CdSe (10-10) contacted by ScPd; ML-r2SCAN with HSE06 band edges (remark: this method failed a lab check); electron barrier: -0.28 eV
(117)-oriented Pd3 Pt3 Y2 surface (Pmmm, No. 47); ML-DFT-r2SCAN; work function: 4.13 eV
(001)-oriented Ba1 Ca1 Cr1 F7 surface (P2/c, No. 13); ML-r2SCAN+U; surface energy: 0.52 J/m²
Rb4AlInAg2F12 (Cm); ML-evGW0; estimated band gap: 6.30 eV
(10-17)-oriented Al1 Cu3 Mn2 surface (R-3m, No. 166); ML-DFT-r2SCAN; surface energy: 1.86 J/m²
CoGa on SiGe(110); ML-DFT-r2SCAN; interface energy: 0.65 J/m²
Ca3 Co2 O8 (R-3m, No. 166); ML-r2SCAN+U; mean electron mass: 3.5 electron masses
(011)-oriented Ag1 Cl5 Li2 Na2 surface (Immm, No. 71); ML-DFT-r2SCAN; surface energy: 0.25 J/m²
Be1 Cu1 O6 Sb1 (P4_2nm, No. 102); ML-DFT-r2SCAN; estimated band gap: 0.56 eV
(0001)-oriented B2 Ba1 Ge1 S6 surface (P1, No. 1); ML-DFT-r2SCAN; ionization potential: 5.40 eV
Fr2Rb2SrMn3F12 (Fm-3m); ML-r2SCAN+U; mean electron mass: 0.44 electron masses
non-crystalline La2O3-ZrO2-Al2O3 (molar ratio 55.4:34.7:9.9); ML-DFT-r2SCAN (remark: a learned potential made the glass); static dielectric constant: 24.1
Mo2 Si1 Tc1 (P4_2/mmc, No. 131); ML-DFT-r2SCAN; shear modulus: 128 GPa
(011)-oriented Au1 Cu5 Pt2 surface (P2_1/c, No. 14); ML-DFT-r2SCAN; work function: 4.84 eV
DyAl2O4Cl (P4/mmm), (101) surface; ML-DFT-r2SCAN (remark: 4f levels left out); ionization potential: 6.87 eV
non-crystalline SnO2-SiO2-TeO2 (20 mol% SiO2 and 5 mol% TeO2, balance SnO2); ML-r2SCAN+rVV10 (remark: a learned potential made the glass); formation energy: -1.92 eV/atom
Al7 Ga12 Zn1 (R-3, No. 148); ML-r2SCAN, quasi-harmonic to first order; mean linear thermal expansion at 300 K by r2SCAN: 20.5 10⁻⁶/K
Ca1 Rb1 Sb1 (P4/nmm, No. 129), at a temperature of 300 K; ML-r2SCAN+rVV10; isotopically pure lattice thermal conductivity: 1.62 W/(m K)
interface of NaTaO3 with KTaO3, coherently strained to (001)-oriented AgTaO3; an ML model of a dielectric-dependent hybrid + spin-orbit coupling (remark: this method failed a lab check); hole barrier from the first layer into the second: -0.06 eV
Sc2ReSi2 (C2/m), (010) surface; ML-DFT-r2SCAN; work function: 4.12 eV
Pt5CuZn4 (P4/mmm), (112) surface; ML-DFT-r2SCAN; surface energy: 1.67 J/m²
Ba5 O21 Tm8 Zn4 (I4/m, No. 87); ML-DFT-r2SCAN; static permittivity: 18.6
Sr2O(CN2) (R-3m), B on C's site; ML-r2SCAN with HSE06 band edges (remark: further charges may be stable); transition level above valence band (+1/0): 0.87 eV
interface of CaSnO3 with LaYO3, coherently strained to (001)-oriented PrScO3; an ML model of a dielectric-dependent hybrid + spin-orbit coupling (remark: this method failed a lab check); hole barrier from the first layer into the second: -0.80 eV